# A fitted model's guesses (not calculations)

N on O's site in K6BaGd3Pu2O12 (Cc) (in the growth that favours it most) was studied in ML-r2SCAN with HSE06 band edges (remark: further charges may be stable), where its ΔEf(q = 0) with the Fermi energy at the VBM equals 1.87 eV.
Hf2Zr2MnSi2Ru (P63/mmc) was studied in ML-r2SCAN meta-GGA, where its ρλ equals 27.0 ×10⁻¹⁶ Ω m².
Within ML-r2SCAN meta-GGA, a neutral fluorine vacancy defect in Sr3ZnInAg3F14 (P2_1/c, #14) (in the fluorine-rich limit) is found to have a ΔM_net of 0.99 Bohr magnetons.
Within ML-HSE06 with spin–orbit coupling, an InxGa1−xAs (x = 0.0625)/GaAs1−xPx (x = 0.25) heterostructure (substrate: GaAs(110)) is found to have a predicted band gap Eg of GaAs0.75P0.25 of 1.46 eV.